Values estimated by a neural network (not calculations).

Formula & Space group & Case & Functional & Result \\
\hline
monoclinic K$_2$USb$_2$Se$_6$ & C2/m & - & ML-r2SCAN+rVV10 & heat of formation with spin-orbit effects included -1.00 eV per atom \\
AgGaSnS4 & I-4 & - & ML-r2SCAN & hydrostatic bulk modulus 34 GPa \\
hexagonal SrZn$_3$ intermetallic & P6$_3$/mmc & - & ML-r2SCAN & ratio of absorption cross-section to particle volume for a small sphere suspended in water at wavelengths of 700 to 1350 nm 4.15 μm²/μm³ \\
CdSe/Zn$_{0.625}$Cd$_{0.375}$S$_{0.0625}$Se$_{0.625}$Te$_{0.3125}$ interface, coherently strained to (110)-oriented CdSe$_{0.6875}$Te$_{0.3125}$ & - & - & ML-HSE06 + spin-orbit coupling & predicted bandgap of the second layer 0.94 eV \\
trigonal barium calcium arsenide (BaCa$_2$As$_2$) & P-3m1 & - & ML-r2SCAN+rVV10 shifted to the HSE06 gap & refractive index at 589 nm (E ⊥ c) 3.02 \\
AlAsP (25% P)/GeSn (12.5% Sn) interface, coherently strained to (001)-oriented In$_{0.125}$Ga$_{0.875}$As & - & - & ML-HSE06 + spin-orbit coupling & predicted bandgap of the first layer 1.82 eV \\
orthorhombic Rb$_2$Zr$_3$ScBi$_5$ intermetallic & Pbcn & - & ML-r2SCAN+rVV10 & net magnetization 0.000 μ_B/atom \\
hexagonal zinc molybdenum nitride (ZnMoN$_2$) & P6$_3$mc & - & ML-r2SCAN & predicted slope of E$_g$ versus the natural logarithm of volume -1.89 eV \\
rhombohedral silver lutetium telluride (AgLuTe$_2$) & R3m & - & ML-r2SCAN+rVV10 & ab-plane effective electron mass 0.49 m_e \\
tetragonal CrCuIr intermetallic & I4mm & - & ML-r2SCAN & wavelength at the reflectance minimum 505 nm \\
orthorhombic tungsten oxide (WO$_3$) & Pnma & vanadium-for-tungsten substitution & ML-r2SCAN, against HSE06's band edges & distance of the deepest charge transition level from the closer band edge 1.23 eV \\
rhombohedral indium fluoride (InF$_3$) & R-3c & - & ML-r2SCAN shifted to the HSE06 gap & lowest photon energy with direct absorption coefficient α$_{dir}$ ≥ 1 μm⁻¹ 6.80 eV \\
triclinic tin cobalt oxide (Sn$_5$Co$_2$O$_{12}$) & P1 & - & ML-r2SCAN+U & vibrational free energy F$_{vib}$ at T = 298 K 43 meV atom⁻¹ \\
rhombohedral francium zinc manganese chloride (Fr$_3$ZnMn$_2$Cl$_9$) & R3m & - & ML-r2SCAN+U+rVV10 shifted to the HSE06 gap & Abbe's number 41.4 \\
tetragonal sodium copper indium sulfide (NaCuIn$_2$S$_4$) & I-42m & - & ML-r2SCAN+rVV10 & predicted E$_g$ (with SOC) 0.65 eV \\
monoclinic Nb$_4$Zn$_3$SiF$_{28}$ & C2/m & - & ML-r2SCAN shifted to the HSE06 gap & predicted blueshift of the absorption onset from the bandgap 0.047 eV \\